{"compound": "ordered Mg0.5Zn0.5O", "space_group": "Pmc21, No. 26", "system": "O vacancy migration, ion charge: -2, path: the easiest", "method": "ML-r2SCAN+U+rVV10 on a learned potential's paths", "migration barrier [eV]": 1.34}
{"compound": "KNb2ScB2S6", "space_group": "P63/m", "method": "ML-HSE06 hybrid DFT", "estimated band gap [eV]": 1.51}
{"compound": "glassy Ta0.83Nb0.17O2.5", "method": "ML-r2SCAN meta-GGA", "remark": "a learned potential made the glass", "static dielectric constant": 20.2}
{"compound": "TaLuO4", "space_group": "I41/a, No. 88", "system": "point defect Ta_{i}", "method": "ML-DD-RSH-CAM", "remark": "further charges may be stable", "transition level above valence band (0/-1) [eV]": 5.93}
{"compound": "TiPt3 in contact with H-terminated diamond(001)", "method": "ML-r2SCAN with HSE06 band edges", "remark": "this method failed a lab check", "electron barrier [eV]": 4.90}
{"compound": "RuNiTa", "space_group": "Cm, No. 8", "method": "ML-r2SCAN meta-GGA", "bulk modulus [GPa]": 259}
{"compound": "Al0.125In0.875Sb–In0.5625Al0.3125Ga0.125As0.5Sb0.5 heterointerface, coherently strained to (001)-oriented InAs", "method": "ML-HSE06 with spin–orbit coupling", "remark": "this method failed a lab check", "hole barrier from the first layer into the second [eV]": 0.62}
{"compound": "crystalline PbAlN2 on amorphous ZrO2", "method": "ML-r2SCAN meta-GGA", "remark": "a learned potential made the glass; this method failed a lab check", "effective work function [eV]": 4.14}
{"compound": "ReNbC2", "space_group": "I41/amd", "method": "ML-HSE06 hybrid DFT", "estimated band gap [eV]": 0.00}
{"compound": "YGa2B6H3F30", "space_group": "P21/m", "method": "ML-r2SCAN meta-GGA", "shear modulus [GPa]": 14.8}
{"compound": "barium zincate (0001) [P3121]/In6WO12(12-3-1) [R-3] heterojunction, lattice match 2", "method": "ML-r2SCAN+rVV10 with HSE06 band edges", "valence offset (film less substrate) [eV]": 1.24}
{"compound": "Ga8Ir16TiSc7", "space_group": "Fm-3m, No. 225", "method": "ML-r2SCAN, quasi-harmonic to first order", "mean linear thermal expansion at 300 K by r2SCAN [10⁻⁶/K]": 8.3}